ML estimates for materials that may not exist (not first-principles results):

1. NaLiHgO2 (P1, triclinic): ML-DFT (r2SCAN) electron effective mass m* 0.9 m₀
2. KAlGaAs2S6 (P1): ML-DFT (r2SCAN) electron effective mass m* 2.0 m₀
3. Cu2CoSO6 (Cc, monoclinic): ML-r2SCAN+U electron effective mass m* 7 m₀
4. SrGe6N8 (Imm2, orthorhombic): ML-DFT (r2SCAN) electron effective mass m* 1.0 m₀
5. C14H12Cl6Si2 (P-1, triclinic): ML-r2SCAN+rVV10 electron effective mass m* 3 m₀
6. KBa2PaO5 (Immm): ML-DFT (r2SCAN) electron effective mass m* 2.3 m₀
7. Li2H2SeS (Amm2, orthorhombic): ML-r2SCAN+rVV10 electron effective mass m* 0.5 m₀
8. KNaSn2Cl6 (P-1, triclinic): ML-r2SCAN+rVV10 electron effective mass m* 0.9 m₀
9. Y3In2Al3O12 (Ia-3d): ML-DFT (r2SCAN) electron effective mass m* 0.4 m₀
10. BGaO3 (P63/mmc, hexagonal): ML-r2SCAN+rVV10 electron effective mass m* 0.4 m₀
11. CaMg3Zn2Sb4 (C2221, orthorhombic): ML-DFT (r2SCAN) electron effective mass m* 0.3 m₀
12. Ca2FeH6 (Fm-3m, cubic): ML-DFT (r2SCAN) electron effective mass m* 1.0 m₀
13. Cs6OTe2 (P-3m1, trigonal): ML-r2SCAN+rVV10 electron effective mass m* 0.3 m₀
14. Tl2BiSbTe2S2 (P-1): ML-r2SCAN+rVV10 electron effective mass m* 0.19 m₀
15. LiAlV4O8 (I-4, tetragonal): ML-r2SCAN+U electron effective mass m* 11 m₀
16. Ba3CaSn2Se2O12 (P2/c): ML-r2SCAN+U electron effective mass m* 0.7 m₀